# Approximate values from a learned model for real and hypothetical materials (not calculations)

Compound	Symmetry	Case	Theory	Remark	Result
Mn in Ni at 650 K	-	-	ML-DFT-r2SCAN	-	free energy of segregation to grain boundaries -0.2 eV
zinc carbide (ZnC)	P-3m1, No. 164	-	ML-r2SCAN+rVV10	-	formation energy 0.1 eV/atom
CaCd2O3	Pmmn	(107) surface	ML-r2SCAN+rVV10	-	ionization potential 4.7 eV
zirconium platinum sulfide (Zr4Pt9S3)	Pca21, No. 29	-	ML-r2SCAN+rVV10	without LO-TO splitting	highest zone-center phonon 356 cm-1
CaWON2	P1	-	ML-DFT-HSE06	-	electronic permittivity 7.9
CaScO(InO3)	Pnma, No. 62	at 300 K	ML-DFT-r2SCAN	-	isotopically pure lattice thermal conductivity 6 W/(m K)
lanthanum manganese zirconium sulfide (La2MnZrS6)	P21/c, No. 14	-	ML-DFT-HSE06	-	electronic permittivity 7.1
Si6H12CuBi2O4	P21/c, No. 14	-	ML-DFT-HSE06	-	estimated band gap 2.0 eV
V2(SeO4)3	C2/c	-	ML-r2SCAN+U	-	electron effective mass 7 m_e
TiP2O6F2	P-3m1, No. 164	-	ML-r2SCAN+rVV10	-	formation energy -2.8 eV/atom
Na3TlF6	P21/c	-	ML-DFT-r2SCAN	-	formation energy -2.6 eV/atom
intermetallic VCr5Ir6	Immm, No. 71	-	ML-DFT-r2SCAN	-	estimated band gap 0.0 eV
P63/mmc Nb4AlC3(0001) on Fm-3m HfO2(111)	-	-	ML-r2SCAN+rVV10 with HSE06 band edges	this method failed a lab check	electron barrier 1.4 eV
Al48HfGe11O96	C2/m, No. 12	-	ML-DFT-r2SCAN	-	formation energy -3.0 eV/atom
Ge2Sb4Rh3Au3	P4mm	(110) surface	ML-DFT-r2SCAN	-	work function 4.7 eV
R-3m Ti8C5 (0001)/R-3m PtTe (0001) stack	-	-	ML-r2SCAN+rVV10	this method failed a lab check	work of separation 2.7 J/m²
strontium magnesium oxide (SrMgO2)	P4/mmm, No. 123	O self-interstitial (O_{i})	ML-r2SCAN with HSE06 band edges	further charges may be stable	transition level above valence band (0/-1) 1.8 eV
tin sulfide (SnS2)	P63mc, No. 186	Br at the S position (Br_{S}), in the growth that favours it most	ML-r2SCAN+rVV10 with HSE06 band edges	further charges may be stable	formation energy with Fermi level in mid gap 0.1 eV
TiOs/BP (001) interface	-	-	ML-DFT-r2SCAN	-	interface energy 1.6 J/m²
cesium potassium neptunium oxide (Cs2KNpO5)	Immm, No. 71	-	ML-GW (G₀W₀@r2SCAN)	-	estimated band gap 3.5 eV
zirconium titanium nitride (ZrTi3N3)	C2/m, No. 12	(31-2) surface plane	ML-DFT-r2SCAN	-	work function 3.0 eV
intermetallic La2IrCu	Pnma, No. 62	-	ML-DFT-r2SCAN	-	plasma frequency 2.2 eV
LaY7Ga7Ge16Au	P2/m, No. 10	-	ML-DFT-r2SCAN	-	formation energy -0.6 eV/atom
GaSb0.75As0.25/Al0.0625In0.9375As heterojunction on InAs(001)	-	-	ML-HSE06 with spin–orbit coupling	this method failed a lab check	hole barrier from the first layer into the second 0.5 eV